Rough figures, taken from calculations and perturbed at random

[approximate HSE06] C-type Y2O3, substitutional Ca on the Y sublattice paired with substitutional Ge on the Y sublattice: neutral complex dissociation energy = 4.41 eV
[approximate HSE06] β-Ga2O3 (C2/m), first-neighbour pair formed by the N-on-O substitution and C at a site normally held by O: Fermi-level-dependent binding energy at the conduction band's bottom = 0.88 eV
[approximate HSE06] polar orthorhombic HfO2, tantalum replacing a hafnium atom next to an extra, interstitial hydrogen atom: complex binding energy for total charge -1 = -0.2 eV
[approximate HSE06] α-GaN, Mg_Ga-Mg_Ga pair: binding energy with the Fermi level at the conduction band's bottom = -0.64 eV
[approximate HSE06] 4H-SiC, F on C's site next to a vacancy of C: energy gain upon F_C(+1) + v_C(+1) → F_C–v_C(+2) = 1.54 eV
[approximate HSE06] zinc-blende GaAs (F-43m), nearest-neighbour pair of a single Cu atom replacing Ga and substitutional Si on the Ga site: complex binding energy with E_F at the valence band's top = 0.82 eV
[approximate HSE06] rutile GeO2, Ga_Ge substitutional defect next to substitutional N on the O site: binding energy (positive if they attract) (between neutral defects) = 0.25 eV
[approximate HSE06] monoclinic ZrO2 (P21/c), nearest-neighbor pair of a Ti atom occupying a Zr site and Sr in place of one Zr atom (remark: the host may rearrange around Sr_Zr–Ti_Zr(0); the host may rearrange around Sr_Zr(0)): neutral binding energy = 0.89 eV
[approximate HSE06] zinc-blende SiGe, nearest-neighbor pair of a V_Si vacancy and phosphorus at a silicon site, an ordered alloy (remark: P_Si–v_Si(-3) can rearrange into a lower defect; P_Si–v_Si can rearrange into a lower defect; P_Si(+1) can rearrange into a lower defect): equilibrium binding energy at the conduction band's bottom = 1.01 eV
[approximate HSE06] silicon, Sn at a site normally held by Si directly beside Zn occupying one Si site: binding energy for all-neutral constituents = 0.96 eV
[approximate HSE06] Si2N2O (Cmc21), interstitial H beside F replacing an O atom: binding energy (positive if they attract) (Fermi level at the conduction band's bottom) = -0.06 eV
[approximate HSE06] HfZrO4 (Pc), nearest-neighbour configuration of one F atom in place of a host O atom and W on the Hf sublattice, an ordered alloy: binding energy (positive if they attract) (Fermi level at mid-gap) = -0.12 eV
[approximate HSE06] 2H-AlN, Li on Al's site next to Ti on Al's site: energy released by the reaction Li_Al(-1) + Ti_Al(+1) → Li_Al–Ti_Al(0) = 0.91 eV
[approximate HSE06] diamond-cubic Ge (Fd-3m), first-neighbour pair formed by a vacancy left by a missing Ge atom and the Bi-on-Ge substitution: binding energy for all-neutral constituents = 2.44 eV
[approximate HSE06] In0.5Ga0.5As, with In and Ga in alternate (001) planes (the real alloy is mostly random), S on As's site next to Si on Ga's site: complex binding energy for total charge +2 = -0.45 eV
[approximate HSE06] hexagonal La2O3, Zr at a site normally held by La as a nearest neighbour of one O atom in an interstitial position: stabilization energy of the pair in Zr_La(+1) + O_i(-2) → Zr_La–O_i(-1) = 0.68 eV
[approximate HSE06] α-quartz SiO2 (P3221), Al_Si substitution next to carbon on the oxygen site (remark: Al_Si–C_O(-1) is lower with its parts further apart): binding energy associated with Al_Si(-1) + C_O(0) → Al_Si–C_O(-1) = -0.7 eV
[approximate HSE06] α-Al2O3 (R-3c), La_Al-Zn_Al pair (remark: the host may rearrange around La_Al–Zn_Al(+2)): binding energy (positive if they attract) (La_Al(+1) + Zn_Al(+1) → La_Al–Zn_Al(+2)) = 0.46 eV